Estimated by a model fitted to DFT

- HfZrO4 (Pc), lanthanum at a zirconium site paired with a vacancy on the hafnium site, an ordered alloy: estimated HSE06 (remark: shallow levels aren't counted) ε(-2/-3) above the valence band maximum 1.96 eV
- hexagonal BN, B vacancy and interstitial N on neighbouring sites: ML-HSE06 (remark: shallow levels aren't counted) ε(+1/0) above the valence band maximum 1.77 eV
- α-quartz SiO2 (P3221), nearest-neighbour pair of the Ga_O substitutional defect and the Hf-on-Si substitution: ML-predicted HSE06 (remark: shallow levels aren't counted) transition level above valence band (+4/+3) 0.73 eV
- 4H-SiC, single Ba atom replacing C in the first coordination shell of Mg at a site normally held by C: ML-estimated HSE06 (remark: shallow levels aren't counted) transition level for -1/-2 relative to the VBM 2.24 eV